Q: What does ML-r²SCAN+rVV10 give for Sr$_4$Mg$_8$TeAs$_2$S$_8$ in Imm2?
A: The mean lattice thermal conductivity with one isotope of each element at 300 K by the Boltzmann equation in r2SCAN is 2.69 W/(m K).

Task: estimate the ML-r²SCAN+rVV10 result for orthorhombic CuTe(001) grown on cubic NaF(100) (remark: this method failed a lab check).
Answer: work of separation 0.22 J/m²